Machine-learning estimates, not calculations

## hafnon, HfSiO4, extra H atom between lattice sites paired with Zr substituting for Hf at nearest-neighbour distance
ML-HSE06 results
remark: shallow levels aren't counted
+1/-1 level relative to the VBM: 4.62 eV